Surrogate-model predictions

{"compound": "tetragonal SrHCl(001)/tetragonal AgLaOS(102)", "method": "ML-r2SCAN+rVV10", "ideal work of separation (W_sep) [J/m²]": 0.67}